Estimated by a model fitted to DFT

Within ML-predicted r2SCAN+rVV10, PtSn₂(111) [Fm-3m]/Cu₂SnS₃(010) [Cc] (remark: this method failed a lab check: work of separation) is found to have a work of separation of 0.93 J/m².
Within ML-predicted r2SCAN+rVV10, R-3m PdCoO2(0001) on Fd-3m Ca2Ta2O7(110) (remark: this method failed a lab check: work of separation) is found to have a work of separation of 1.2 J/m².
CoPt(101) [P4/mmm]/BaAgSb(10-10) [P6₃/mmc] was studied in ML-predicted r2SCAN+rVV10 (remark: this method failed a lab check: work of separation), where its work of separation equals 1.58 J/m².
Within ML-predicted r2SCAN+rVV10, SrMg(100) [Pm-3m]/TaGe₂(0001) [P6₂22] is found to have a work of separation of 2.02 J/m².
Within ML-predicted r2SCAN+rVV10, ScPt₃(100) [Pm-3m]/AgBr(100) [Fm-3m] (remark: this method failed a lab check: work of separation) is found to have a work of separation of 1.56 J/m².
the interface between CuAu(101) and MoC(10−11) (tungsten carbide structure) was studied in ML-predicted r2SCAN+rVV10 (remark: this method has passed no lab check, and failed one on pairs that react), where its work of separation equals 2.84 J/m².
ZnSe(110) [F-43m]/AlInAs₂(001) [P-4m2] [zincblende (100)] was studied in ML-predicted r2SCAN+rVV10, where its work of separation equals 0.52 J/m².
ScPt₃(100) [Pm-3m]/KMgF₃(100) [Pm-3m] was studied in ML-predicted r2SCAN+rVV10 (remark: this method failed a lab check: work of separation), where its work of separation equals 1.04 J/m².
Within ML-predicted r2SCAN+rVV10, P42/mnm CrO2(101) on Fd-3m HfW2(100) is found to have a work of separation of 4.33 J/m².
Within ML-predicted r2SCAN+rVV10, Na₂PtO₂(011) [Immm]/Y₂O₃(110) [Ia-3] is found to have a work of separation of 1.62 J/m².
Within ML-predicted r2SCAN+rVV10, Sr₃SnO(110) [Pm-3m]/Bi₂Ir₂O₇(110) [Fd-3m] is found to have a work of separation of 2.06 J/m².
TiO₂(110) [P4₂/mnm]/CdZnTe₂(100) [P-4m2] [zincblende (110)] was studied in ML-predicted r2SCAN+rVV10, where its work of separation equals 0.57 J/m².